amorphous SiO2 covered by TiZn by ML-DFT (r2SCAN) (remark: a learned potential made the glass; this method failed a lab check) → effective work function 3.97 eV
tetragonal Pd6TaCo in I41/amd by ML-DFT (r2SCAN) → bulk modulus 200 GPa
K2SrMgBr6 in P2 by ML-r2SCAN+rVV10 → energy of formation -2.02 eV/atom
Ge–Si–Te glass (21 at.% Ge, 21 at.% Si and 58 at.% Te) by ML-r2SCAN with HSE06's shift (remark: a learned potential made the glass; this method failed a lab check) → predicted Tauc gap 0.80 eV
In2(CN2)3 in R-3c, at 300 K by ML-DFT (r2SCAN) → isotopically pure lattice thermal conductivity 4.6 W/(m K)
AuScTe2 in P21/c, neutral Te vacancy, Te-rich by ML-r2SCAN+rVV10 → defect formation energy 1.86 eV
orthorhombic Na2Y2MnSe6 in P21212, (2 0 1) facet by ML-DFT (r2SCAN) → ionization energy 5.13 eV
rhombohedral ordered CuIn1.5Ga4.5 in R-3 by ML-DFT (r2SCAN) → plasma frequency 6.12 eV
monoclinic ordered SrZnTe1.5Se0.5 in C2 by ML-evGW0 → predicted band gap 2.94 eV
tetragonal Tb5Zr4Ge10 in P4/mbm by ML-DFT (r2SCAN) → energy of formation -0.88 eV/atom
rutile RuO2(100)/tetragonal BaSrTi2O6(100) [perovskite (110)] by ML-r2SCAN+rVV10 with HSE06 band edges (remark: this method failed a lab check) → electron barrier 1.02 eV
amorphous HfO2 covered by crystalline Zr3Al by ML-DFT (r2SCAN) (remark: a learned potential made the glass) → unrelaxed work of separation 3.64 J/m²
monoclinic Fr2TlAgH4 in Cm by ML-DFT (r2SCAN) → mean electron mass 0.53 m_e
Gd2Ge2O7 in P21/m, neutral O vacancy, O-rich by ML-DFT (r2SCAN) → defect formation energy 3.39 eV
Al0.875Ga0.125As/InP on GaAs(110) by ML-HSE06 + spin-orbit coupling (remark: this method failed a lab check) → hole barrier from the first layer into the second -0.24 eV
β-Al1.25In0.25Ga0.5O3/β-Al0.75In0.25GaO3 heterojunction on β-Ga2O3(−201) by an ML model of a dielectric-dependent hybrid + spin-orbit coupling (remark: this method failed a lab check) → electron barrier from the first layer into the second -0.25 eV